# Predictions of a model fitted to DFT (not calculations)

With ML-r2SCAN+rVV10 with HSE06 band edges, we obtain for the tetragonal SrS₂(112)/rhombohedral KHoS₂(101̄4) interface (remark: 4f levels left out) a valence offset (film less substrate) of 1.17 eV.

Calculations on Pnma Ca2Sn(100) on I-4 Cu2ZnSnS4(100) with ML-r2SCAN+rVV10 with HSE06 band edges yield a valence offset (film less substrate) of 0.92 eV.

With ML-r2SCAN+rVV10 with HSE06 band edges, we obtain for the cubic PbS(100)/orthorhombic La₂TiO₅(100) interface, lattice match 3 a valence offset (film less substrate) of 2.64 eV.

With ML-r2SCAN+rVV10 with HSE06 band edges, we obtain for the tetragonal CuGaSe₂(101)/cubic Gd₂O₃(110) interface (remark: 4f levels left out) a valence offset (film less substrate) of 2.16 eV.

With ML-r2SCAN+rVV10 with HSE06 band edges, we obtain for the monoclinic ZrO₂(110)/cubic CdSe(110) interface a valence offset (film less substrate) of -1.81 eV.

Calculations on the cubic BaSnO₃(100)/tetragonal Na₂HgO₂(001) interface, lattice match 2 with ML-r2SCAN+rVV10 with HSE06 band edges yield a valence offset (film less substrate) of 0.10 eV.

With ML-r2SCAN+rVV10 with HSE06 band edges, we obtain for P63/mmc BN(0001) on P4/nmm NdOBr(001) (remark: 4f levels left out) a valence offset (film less substrate) of 1.06 eV.

With ML-r2SCAN+rVV10 with HSE06 band edges, we obtain for the cubic LiF(100)/rhombohedral TeO₃(011̄2) interface, lattice match 2 a valence offset (film less substrate) of 0.74 eV.